Machine-learning estimates, not calculations

With ML-estimated r2SCAN+rVV10, we obtain for a tetragonal CoSn<sub>2</sub>(110)/orthorhombic AlO<sub>2</sub>H(100) stack (remark: this method failed a lab check: work of separation) a separation work of 0.45 J/m². With ML-estimated r2SCAN+rVV10, we obtain for a cubic NbO(110)/TiO<sub>2</sub>(110) (P4<sub>2</sub>/mnm) stack (remark: this method failed a lab check: work of separation) a separation work of 1.66 J/m². With ML-estimated r2SCAN+rVV10, we obtain for a cubic PbSe(110)/cubic CsF(100) stack a separation work of 0.27 J/m². With ML-estimated r2SCAN+rVV10, we obtain for R-3m LaCuO2(01-12) on Pnma BaH2(100) a separation work of 0.89 J/m². Calculations on an orthorhombic SrSn(111)/tetragonal WSi<sub>2</sub>(110) stack with ML-estimated r2SCAN+rVV10 yield a separation work of 1.81 J/m². Calculations on an orthorhombic CaAg(001)/tetragonal TiSb<sub>2</sub>(110) stack with ML-estimated r2SCAN+rVV10 yield a separation work of 1.58 J/m². With ML-estimated r2SCAN+rVV10, we obtain for CoAl(110) on a HfGeO<sub>4</sub>(112) (scheelite type) substrate (remark: this method failed a lab check: a work of adhesion's change between two substrates) an ideal work of separation (W<sub>sep</sub>) of 2.21 J/m². Calculations on a cubic YB<sub>12</sub>(110)/orthorhombic ZnSiN<sub>2</sub>(010) stack with ML-estimated r2SCAN+rVV10 (remark: this method failed a lab check: work of separation) yield a separation work of 3.31 J/m². With ML-estimated r2SCAN+rVV10, we obtain for a TaN(10-10) (P-62m)/trigonal La<sub>2</sub>O<sub>3</sub>(0001) stack (remark: this method failed a lab check: work of separation) a separation work of 2.46 J/m². With ML-estimated r2SCAN+rVV10, we obtain for an orthorhombic Nb<sub>2</sub>B<sub>3</sub>(010)/orthorhombic AlO<sub>2</sub>H(100) stack (remark: this method failed a lab check: work of separation) a separation work of 0.64 J/m². With ML-estimated r2SCAN+rVV10, we obtain for CuPd(110) on W2B(101) (CuAl2 structure) (remark: this method has passed no lab check, and failed one on pairs that react) an ideal work of separation (W<sub>sep</sub>) of 4.31 J/m². Calculations on a B35 CoSn(10-10)/hexagonal Ti<sub>2</sub>AlC(0001) stack with ML-estimated r2SCAN+rVV10 yield a separation work of 4.33 J/m².